Estimates for ideal, clean interfaces

the AlGaAs2 (112) [zincblende (110)]/trigonal silicon nitride (10-10) interface was studied in surrogate r2SCAN+rVV10, where its ideal work of separation equals 1.8 J/m^2.
Within surrogate r2SCAN+rVV10, the zirconium monosilicide (001)/tetragonal molybdenum dioxide (101) interface is found to have an ideal work of separation of 3 J/m^2.
R-3m PdCoO2(01-12) on P4/mbm Ta3B2(100) was studied in surrogate r2SCAN+rVV10, where its ideal work of separation equals 3.9 J/m^2.
the tribarium silicate (110)/thallium fluoride (100) interface was studied in surrogate r2SCAN+rVV10, where its ideal work of separation equals 0.6 J/m^2.
Within surrogate r2SCAN+rVV10, I4/mmm NbPd3(112) on P63/mmc Ru(0001) is found to have an ideal work of separation of 5.1 J/m^2.
Within surrogate r2SCAN+rVV10, the NbIr (101)/calcium bromide (110) interface (remark: this method failed a lab check: work of separation) is found to have an ideal work of separation of 0.7 J/m^2.
Within surrogate r2SCAN+rVV10, the Cu2CdGeTe4 (110)/indium arsenide (110) interface is found to have an ideal work of separation of 0.7 J/m^2.
the TiW (111) [bcc (111)]/LuRh2 (111) interface was studied in surrogate r2SCAN+rVV10, where its ideal work of separation equals 5.4 J/m^2.
the diyttrium carbide (0001)/ruthenium diarsenide (010) interface was studied in surrogate r2SCAN+rVV10 (remark: this method failed a lab check: work of separation), where its ideal work of separation equals 2.8 J/m^2.
P-6m2 MoC(11-20) on R-3m Bi(01-12) was studied in surrogate r2SCAN+rVV10, where its ideal work of separation equals 1.9 J/m^2.
Within surrogate r2SCAN+rVV10, Pm-3m ScPd3(100) on P4/mmm FePt(001) is found to have an ideal work of separation of 4.5 J/m^2.
Fm-3m NdS(100) on Pnnm OsAs2(101) was studied in surrogate r2SCAN+rVV10 (remark: this method failed a lab check: work of separation), where its ideal work of separation equals 1.9 J/m^2.
Within surrogate r2SCAN+rVV10, the Ti3InN (110)/potassium (110) interface is found to have an ideal work of separation of 1.1 J/m^2.
the Ni3Sn4 (100)/K3OI (100) interface was studied in surrogate r2SCAN+rVV10 (remark: this method failed a lab check: work of separation), where its ideal work of separation equals 1.7 J/m^2.
Within surrogate r2SCAN+rVV10, the pentatitanium trisilicide (10-10)/calcium pyrotantalate (110) interface (remark: this method failed a lab check: work of separation) is found to have an ideal work of separation of 1.7 J/m^2.
the chromium(III) chloride (0001)/NaRhO2 (0001) interface was studied in surrogate r2SCAN+rVV10, where its ideal work of separation equals 0.5 J/m^2.